{"formula": "RuZn₄Nb", "sg": "No. 216", "xc": "ML-r2SCAN", "plasma frequency [eV]": 3.1}
{"formula": "Am2Th2O7", "sg": "Fd-3m", "xc": "ML-HSE06", "high-frequency relative permittivity": 4.3}
{"formula": "amorphous Ga65B28Ir7", "xc": "ML-r2SCAN", "remark": "a learned potential made the glass", "formation energy per atom [eV/atom]": 0.1}
{"formula": "amorphous SiO2/HfO2 with an oxide layer of 50% Tm and 50% Eu", "xc": "ML-r2SCAN", "remark": "a learned potential made the glass; this method failed a lab check; the HfO2 is largely crystalline", "threshold voltage shift ΔVth [V]": -0.35}
{"formula": "RhF3", "sg": "R-3c", "case": "Co on Rh's site, in the growth that favours it most", "xc": "ML-r2SCAN with HSE06 band edges", "remark": "further charges may be stable", "formation energy ΔEf with the Fermi level at the center of the bandgap [eV]": 0.2}
{"formula": "RbSi₂O₅H", "sg": "No. 8", "xc": "ML-r2SCAN", "hole effective mass [mₑ]": 11}
{"formula": "BaSr7Ni8", "sg": "Cm", "case": "(201) surface", "xc": "ML-r2SCAN", "E_vac − EF [eV]": 2.5}
{"formula": "melt-quenched amorphous gallium silicon oxide (Ga₀.₉₄Si₀.₀₆O₁.₅₃)", "xc": "ML-r2SCAN+rVV10", "remark": "a learned potential made the glass", "elastic modulus [GPa]": 112}
{"formula": "(112) ordered In₀.₅Al₀.₅P surface", "sg": "No. 115", "xc": "ML-r2SCAN", "surface energy γ [J/m^2]": 0.9}
{"formula": "Y8Ta3Ni5BiP6", "sg": "Ima2", "xc": "ML-r2SCAN", "G [GPa]": 65}
{"formula": "melt-quenched amorphous Sc-La-Al-O (cation ratio Sc:La:Al = 39:37:24)", "xc": "ML-r2SCAN", "remark": "a learned potential made the glass", "static k value": 20}
{"formula": "CaSc2GeO6", "sg": "P21/c", "case": "(112) surface", "xc": "ML-r2SCAN", "surface energy γ [J/m^2]": 1.2}
{"formula": "P4/nmm HfSiS(001)/P-3m1 Mg₃Nb₆O₁₁(01-12) stack", "xc": "ML-r2SCAN+rVV10", "remark": "this method failed a lab check", "work per unit area to separate the interface into two free surfaces [J/m^2]": 1.2}
{"formula": "Hg₈Mg", "sg": "No. 12", "xc": "ML-r2SCAN", "enthalpy of formation [eV/atom]": 0.0}
{"formula": "I41md NbP(001) on I-42d MgGeP2(110)", "xc": "ML-r2SCAN+rVV10 with HSE06 band edges", "remark": "this method failed a lab check", "n-SBH [eV]": 1.1}
{"formula": "melt-quenched amorphous H-P-Au (34 at.% P and 18 at.% Au, balance H, ρ = 2.004 g/cm³)", "xc": "ML-r2SCAN", "remark": "a learned potential made the glass", "static k value": 13}
{"formula": "melt-quenched amorphous S-Si-Te-Se (26 at.% Si, 16 at.% Te and 8 at.% Se, balance S)", "xc": "ML-r2SCAN+rVV10", "remark": "a learned potential made the glass", "formation energy per atom [eV/atom]": -0.4}
{"formula": "(112) Al₃Pt₈ surface", "sg": "No. 12", "xc": "ML-r2SCAN", "E_vac − EF [eV]": 5.2}
{"formula": "monolayer ZrS3 on In(001)", "xc": "ML-r2SCAN+rVV10", "unrelaxed work of separation W_sep [J/m^2]": 0.4}
{"formula": "Mn₃Li₄F₁₀", "sg": "No. 139", "xc": "ML-HSE06", "estimated band gap [eV]": 5.4}
{"formula": "(10-2) BaCrO₄ surface", "sg": "No. 2", "case": "from the bulk band edges", "xc": "ML-HSE06", "ionization potential (IP) [eV]": 8.0}
{"formula": "(11-4) Al₂Be₁₃Si₁₃P₂₈ surface", "sg": "No. 1", "case": "from the bulk band edges", "xc": "ML-r2SCAN", "ionization potential (IP) [eV]": 5.7}
{"formula": "Nd6IrO12", "sg": "R-3", "case": "Ir on O's site, in the growth that favours it most", "xc": "ML-r2SCAN with HSE06 band edges", "remark": "further charges may be stable", "formation energy ΔEf with the Fermi level at the center of the bandgap [eV]": 3.6}
{"formula": "RhPdGeO₆", "sg": "No. 44", "xc": "ML-r2SCAN, quasi-harmonic to first order", "average linear CTE at 300 K (r2SCAN) [10⁻⁶/K]": 6}